# A fitted model's guesses for known or invented materials (not first-principles results)

Crystal, Functional, Remark, Schottky barrier to the conduction band [eV]
"CrB on Si(110), with segregated Ti", ML-r2SCAN with HSE06 band edges, this method failed a lab check, 0.45
HfN on 3C-SiC(110), ML-r2SCAN with HSE06 band edges, this method failed a lab check, 0.54
ScCu on β-Ga2O3(001), ML-r2SCAN with HSE06 band edges, this method failed a lab check, -0.10
ScSn2 on β-Ga2O3(100), ML-r2SCAN with HSE06 band edges, this method failed a lab check, 0.10